Estimated by a model fitted to DFT

With ML-predicted HSE06 hybrid DFT, we obtain for the titanium-vacancy pair (Ti$_{Ge}$–v$_{Ge}$) in α-quartz GeO$_{2}$ an association energy (neutral defects, energy cost of separating the pair) of 1.07 eV.

Calculations on the nitrogen-tin pair (N$_{C}$–Sn$_{Si}$) in 3C-CSi with surrogate HSE06 hybrid DFT yield an association energy (neutral defects, energy cost of separating the pair) of 0.1 eV.

With estimated HSE06 hybrid DFT, we obtain for the silver-zirconium pair (Ag$_{Si}$–Zr$_{Si}$) in β-N$_{4}$Si$_{3}$ an association energy (Ag$_{Si}^{0}$ + Zr$_{Si}^{0}$ ⇌ (Ag$_{Si}$–Zr$_{Si}$)$^{0}$, energy cost of separating the pair) of 0.34 eV.

Calculations on C on O's site next to Mg on Ti's site in tetragonal SrTiO3 (space group I4/mcm) with estimated HSE06 hybrid DFT yield an association energy (C$_{O}^{1-}$ + Mg$_{Ti}^{2-}$ ⇌ (C$_{O}$–Mg$_{Ti}$)$^{3-}$, energy cost of separating the pair) of -0.31 eV.

Calculations on the titanium-sodium pair (Ti$_{Hf}$–Na$_{i}$) in HfO$_{2}$ (space group Pca2$_{1}$, no. 29) with surrogate HSE06 hybrid DFT yield an association energy (neutral defects, energy cost of separating the pair) of 2.61 eV.

Calculations on the magnesium-vacancy pair (Mg$_{Si}$–v$_{Si}$) in sinoite (N$_{2}$OSi$_{2}$) with ML-estimated HSE06 hybrid DFT yield an association energy (neutral defects, energy cost of separating the pair) of 2.68 eV.

Calculations on the fluorine-manganese pair (F$_{Si}$–Mn$_{i}$) in Si with ML-predicted HSE06 hybrid DFT yield an association energy (F$_{Si}^{1-}$ + Mn$_{i}^{1+}$ ⇌ (F$_{Si}$–Mn$_{i}$)$^{0}$, energy cost of separating the pair) of 2.44 eV.

Calculations on the chlorine-fluorine pair (Cl$_{Te}$–F$_{Te}$) in CdTe with ML-predicted HSE06 hybrid DFT yield an association energy (Cl$_{Te}^{1+}$ + F$_{Te}^{1+}$ ⇌ (Cl$_{Te}$–F$_{Te}$)$^{2+}$, energy cost of separating the pair) of 0.1 eV.

With estimated HSE06 hybrid DFT, we obtain for the molybdenum-nitrogen pair (Mo$_{Ga}$–N$_{i}$) in GaN an association energy (Mo$_{Ga}^{0}$ + N$_{i}^{0}$ ⇌ (Mo$_{Ga}$–N$_{i}$)$^{0}$, energy cost of separating the pair) of 1.98 eV.

Calculations on the sulfur-sodium pair (S$_{As}$–Na$_{i}$) in AsGa with ML-HSE06 hybrid DFT yield an association energy (S$_{As}^{1+}$ + Na$_{i}^{1+}$ + 2 e⁻ ⇌ (S$_{As}$–Na$_{i}$)$^{0}$, energy cost of separating the pair) of 0.04 eV.

With ML-predicted HSE06 hybrid DFT, we obtain for the aluminum-manganese pair (Al$_{C}$–Mn$_{i}$) in C (space group Fd-3m, no. 227) an association energy (neutral defects, energy cost of separating the pair) of 5.17 eV.

With surrogate HSE06 hybrid DFT, we obtain for the bromine-copper pair (Br$_{O}$–Cu$_{i}$) in low quartz (O$_{2}$Si) an association energy (Br$_{O}^{1-}$ + Cu$_{i}^{1+}$ ⇌ (Br$_{O}$–Cu$_{i}$)$^{0}$, energy cost of separating the pair) of 2.49 eV.

With estimated HSE06 hybrid DFT, we obtain for Te on O's site next to interstitial Li in rutile TiO2 (space group P42/mnm) an association energy (Te$_{O}^{6+}$ + Li$_{i}^{1+}$ ⇌ (Te$_{O}$–Li$_{i}$)$^{7+}$, energy cost of separating the pair) of 0.01 eV.

With ML-estimated HSE06 hybrid DFT, we obtain for Ag on Al's site next to Be on Al's site in α-Al2O3 (space group R-3c) an association energy (Ag$_{Al}^{0}$ + Be$_{Al}^{1+}$ ⇌ (Ag$_{Al}$–Be$_{Al}$)$^{1+}$, energy cost of separating the pair) of 0.9 eV.

With ML-estimated HSE06 hybrid DFT, we obtain for Be on In's site next to F on O's site in bixbyite In2O3 (space group Ia-3) an association energy (Be$_{In}^{1-}$ + F$_{O}^{1+}$ ⇌ (Be$_{In}$–F$_{O}$)$^{0}$, energy cost of separating the pair) of 0.9 eV.

With surrogate HSE06 hybrid DFT, we obtain for the tantalum-oxygen pair (Ta$_{Zn}$–O$_{i}$) in TeZn an association energy (Ta$_{Zn}^{1+}$ + O$_{i}^{0}$ ⇌ (Ta$_{Zn}$–O$_{i}$)$^{1+}$, energy cost of separating the pair) of 0.31 eV.

Calculations on the hafnium-cobalt pair (Hf$_{Mg}$–Co$_{i}$) in MgO with estimated HSE06 hybrid DFT yield an association energy (Hf$_{Mg}^{2+}$ + Co$_{i}^{2+}$ ⇌ (Hf$_{Mg}$–Co$_{i}$)$^{4+}$, energy cost of separating the pair) of -1.68 eV.

With estimated HSE06 hybrid DFT, we obtain for the magnesium-vacancy pair (Mg$_{B}$–v$_{N}$) in zinc-blende BN an association energy (Mg$_{B}^{1-}$ + v$_{N}^{1+}$ ⇌ (Mg$_{B}$–v$_{N}$)$^{0}$, energy cost of separating the pair) of 3.03 eV.

Calculations on the carbon-lanthanum pair (C$_{As}$–La$_{B}$) in cubic AsB with ML-predicted HSE06 hybrid DFT yield an association energy (C$_{As}^{1-}$ + La$_{B}^{0}$ ⇌ (C$_{As}$–La$_{B}$)$^{1-}$, energy cost of separating the pair) of 0.93 eV.

With ML-HSE06 hybrid DFT, we obtain for Re on Mo's site next to interstitial O in 2H-MoS2 (space group P63/mmc) an association energy (Re$_{Mo}^{0}$ + O$_{i}^{0}$ ⇌ (Re$_{Mo}$–O$_{i}$)$^{0}$, energy cost of separating the pair) of 0.02 eV.

With estimated HSE06 hybrid DFT, we obtain for S on O's site next to S on O's site in rhombohedral LaAlO3 (space group R-3c) an association energy (S$_{O}^{2+}$ + S$_{O}^{4+}$ ⇌ (S$_{O}$–S$_{O}$)$^{6+}$, energy cost of separating the pair) of 0.39 eV.

Calculations on the calcium-iron pair (Ca$_{Ga}$–Fe$_{i}$) in beta-Ga$_{2}$O$_{3}$ with surrogate HSE06 hybrid DFT yield an association energy (Ca$_{Ga}^{1-}$ + Fe$_{i}^{2+}$ ⇌ (Ca$_{Ga}$–Fe$_{i}$)$^{1+}$, energy cost of separating the pair) of 1.08 eV.

With ML-estimated HSE06 hybrid DFT, we obtain for the manganese-sodium pair (Mn$_{Zn}$–Na$_{i}$) in zinc-blende SZn (space group F-43m, no. 216) an association energy (E$_{F}$ = E$_{v}$ + E$_{g}$/2, energy cost of separating the pair) of 0.15 eV.

Calculations on the tantalum-tantalum pair (Ta$_{W}$–Ta$_{W}$) in 2H-Se$_{2}$W with ML-estimated HSE06 hybrid DFT yield an association energy (Ta$_{W}^{1-}$ + Ta$_{W}^{1-}$ + h⁺ ⇌ (Ta$_{W}$–Ta$_{W}$)$^{1-}$, energy cost of separating the pair) of -0.15 eV.